Estimates for ideal, clean interfaces

At the estimated r2SCAN+rVV10 level, MgB2(10-10) (P6/mmm) on a ZrB12(111) (Fm-3m) substrate shows a work of separation of 3.91 J/m².
According to estimated r2SCAN+rVV10, Cu2CdGeS4(010) (Pmn21) on a Li3N(11-20) (P6/mmm) substrate has a work of separation of 1.57 J/m².
At the estimated r2SCAN+rVV10 level, Al(111) on SrMoO3(110) (cubic perovskite structure) (remark: this method has passed no lab check, and failed one on pairs that react) shows a work of separation of 1.67 J/m².
According to estimated r2SCAN+rVV10, Pnma SrCaSn(100) on Pnma SrCaGe(001) has a work of separation of 0.81 J/m².
At the estimated r2SCAN+rVV10 level, Hf5Te4(110) (I4/m) on a HfIr3(110) (Pm-3m) substrate shows a work of separation of 3.17 J/m².
According to estimated r2SCAN+rVV10, W(110) (Im-3m) on a FeAs2(001) (Pnnm) substrate (remark: this method failed a lab check: work of separation) has a work of separation of 3.74 J/m².
At the estimated r2SCAN+rVV10 level, Ta(110) (Im-3m) on a La2O2S(01-11) (P-3m1) substrate (remark: this method failed a lab check: work of separation) shows a work of separation of 1.69 J/m².
At the estimated r2SCAN+rVV10 level, Fm-3m CsF(110) on F-43m LiAlSi(110) shows a work of separation of 0.81 J/m².
According to estimated r2SCAN+rVV10, CuAl2(101) (I4/mcm) on a BaPd(111) (Cmcm) substrate has a work of separation of 1.88 J/m².
According to estimated r2SCAN+rVV10, CoSi(100) (P213) on a BaNb7O9(001) (P4/mmm) substrate has a work of separation of 1.69 J/m².
At the estimated r2SCAN+rVV10 level, Sb(0001) deposited on YAlO3(001) (remark: this method failed a lab check: a work of adhesion's change between two substrates) shows a work of separation of 0.43 J/m².
At the estimated r2SCAN+rVV10 level, ZnSe(111)A (F-43m) on an AlAs(111)A (F-43m) substrate shows a work of separation of 1.05 J/m².
At the estimated r2SCAN+rVV10 level, Ru(0001) (P63/mmc) on a Ni(100) (Fm-3m) substrate shows a work of separation of 5.26 J/m².
At the estimated r2SCAN+rVV10 level, ScGe(010) (Cmcm) on a SrPd2(110) (Fd-3m) substrate shows a work of separation of 2.53 J/m².
According to estimated r2SCAN+rVV10, Ti9Se2(100) (Pbam) on a NiGe(001) (Pnma) substrate has a work of separation of 4.02 J/m².
At the estimated r2SCAN+rVV10 level, LaOF(100) (P4/nmm) on a PbF2(110) (Fm-3m) substrate shows a work of separation of 1.47 J/m².
At the estimated r2SCAN+rVV10 level, Tm(0001) (P63/mmc) on a ScCl3(0001) (R-3) substrate (remark: this method failed a lab check: work of separation) shows a work of separation of 0.88 J/m².
At the estimated r2SCAN+rVV10 level, Fm-3m Co2MnSi(110) on Pm-3m NbIr3(100) shows a work of separation of 5.19 J/m².
At the estimated r2SCAN+rVV10 level, Nb5Te4(110) (I4/m) on a NdGa2(0001) (P6/mmm) substrate shows a work of separation of 1.58 J/m².
At the estimated r2SCAN+rVV10 level, Cs2O(0001) (R-3m) on a Ba2PbO4(110) (I4/mmm) substrate shows a work of separation of 0.49 J/m².
According to estimated r2SCAN+rVV10, Fm-3m HfC(100) on Fm-3m PbSe(100) (remark: this method failed a lab check: work of separation) has a work of separation of 0.73 J/m².
At the estimated r2SCAN+rVV10 level, LiPb(10-11) (R-3m) on a Nb3Se4(10-10) (P63/m) substrate shows a work of separation of 1.33 J/m².
According to estimated r2SCAN+rVV10, Pm-3m Ti3AlN(100) on P4/mmm NbIr(101) has a work of separation of 3.84 J/m².
According to estimated r2SCAN+rVV10, Mg2Si(111) (Fm-3m) on a RbSmSe2(0001) (R-3m) substrate has a work of separation of 0.24 J/m².
According to estimated r2SCAN+rVV10, TiSi2(010) (Cmcm) on a Co2B(110) (I4/mcm) substrate has a work of separation of 4.99 J/m².
At the estimated r2SCAN+rVV10 level, Pmc21 ScAlN2(010) [wurtzite (10-10)] on Pm-3m KMgF3(110) shows a work of separation of 1.11 J/m².
At the estimated r2SCAN+rVV10 level, CaMg2As2(10-11) (P-3m1) on a Sr2NI(10-14) (R-3m) substrate shows a work of separation of 0.83 J/m².
According to estimated r2SCAN+rVV10, PbS(110) (Fm-3m) on a RbAu(100) (Pm-3m) substrate has a work of separation of 0.72 J/m².
According to estimated r2SCAN+rVV10, Cmcm Pd3Te2(010) on R-3m Bi2Te3(0001) (remark: this method failed a lab check: work of separation) has a work of separation of 0.76 J/m².
According to estimated r2SCAN+rVV10, In(101) deposited on Zr-ended ZrB2(0001) (remark: this method has passed no lab check, and failed one on pairs that react) has a work of separation of 3.03 J/m².
According to estimated r2SCAN+rVV10, Co2B(101) (I4/mcm) on an YSi2(101) (I41/amd) substrate has a work of separation of 4.1 J/m².
According to estimated r2SCAN+rVV10, BN(111)A (F-43m) on a CeO2(111) (Fm-3m) substrate has a work of separation of 1.29 J/m².